Estimated by a model fitted to DFT

ML-r2SCAN+rVV10 gives a film of rhombohedral As(0001) on fcc Pb(110) a work of separation of 0.56 J/m². ML-r2SCAN+rVV10 predicts that a film of tetragonal WSi2(110) on fcc Al(100) has a work of separation of 2.87 J/m². ML-r2SCAN+rVV10 predicts that a film of cubic ScB12(111) on rhombohedral PtTe(0001) has a work of separation of 1.15 J/m². ML-r2SCAN+rVV10 gives a film of orthorhombic FeP2(001) on hexagonal MoS2(0001) a work of separation of 0.94 J/m². ML-r2SCAN+rVV10 gives a film of hexagonal MoSe2(0001) on monoclinic ScAl3N4(010) [wurtzite (11-20)] a work of separation of 0.43 J/m². ML-r2SCAN+rVV10 predicts that Fm-3m Ac(111) on Pm-3n Mo3Si(110) has a work of separation of 3.02 J/m². ML-r2SCAN+rVV10 predicts that a film of cubic YMg(100) on cubic InAs(100) (remark: this method failed a lab check: work of separation) has a work of separation of 2.96 J/m². ML-r2SCAN+rVV10 gives the interface between Cd(0001) and fluorite-structured NiSi2(111) (remark: this method has passed no lab check, and failed one on pairs that react) a work of separation of 1.29 J/m². ML-r2SCAN+rVV10 predicts that a film of trigonal Pd3P2S8(0001) on hexagonal CaIn2P2(0001) has a work of separation of 0.56 J/m². ML-r2SCAN+rVV10 predicts that a film of TiSi2(010) (Cmcm) on cubic PbTe(100) (remark: this method failed a lab check: work of separation) has a work of separation of 1.31 J/m². ML-r2SCAN+rVV10 gives a film of 1T-PdTe2(0001) on hexagonal VB2(10-12) a work of separation of 2.13 J/m². ML-r2SCAN+rVV10 gives a film of bcc Mo(110) on orthorhombic Ta3N5(110) (remark: this method failed a lab check: work of separation) a work of separation of 2.92 J/m². ML-r2SCAN+rVV10 gives a film of CrB-type NiB(010) on rhombohedral GeTe(11-20) (remark: this method failed a lab check: work of separation) a work of separation of 1.33 J/m². ML-r2SCAN+rVV10 predicts that a film of rutile RuO2(110) on cubic HfRu(110) has a work of separation of 4.34 J/m². ML-r2SCAN+rVV10 gives P213 CoSi(100) on I4/mmm Rb2CaH4(001) (remark: this method failed a lab check: work of separation) a work of separation of 1.18 J/m². ML-r2SCAN+rVV10 gives P63/mmc Ru(0001) on Im-3m Li(111) a work of separation of 2.44 J/m². ML-r2SCAN+rVV10 predicts that Fm-3m Ni(110) on Cmcm LaRh(001) has a work of separation of 3.26 J/m². ML-r2SCAN+rVV10 predicts that a film of bcc Nb(100) on orthorhombic TiSi(110) has a work of separation of 3.91 J/m². ML-r2SCAN+rVV10 gives a film of tetragonal MnIr(112) on hexagonal NiSb(10-10) a work of separation of 2.85 J/m². ML-r2SCAN+rVV10 predicts that a film of tetragonal Hf3Ge2(111) on fcc Rh(110) has a work of separation of 5.44 J/m². ML-r2SCAN+rVV10 gives a film of cubic TaC(100) on tetragonal Sr4As2O(001) (remark: this method failed a lab check: work of separation) a work of separation of 0.84 J/m². ML-r2SCAN+rVV10 predicts that Pm-3m TbHg(110) on P4/mmm FeNi(001) has a work of separation of 3.11 J/m². ML-r2SCAN+rVV10 gives a film of bcc Cr(100) on hexagonal Ru(10-11) a work of separation of 4.63 J/m². ML-r2SCAN+rVV10 predicts that a film of tetragonal V5Si3(110) on tetragonal ZnSnP2(110) (remark: this method failed a lab check: work of separation) has a work of separation of 3.1 J/m².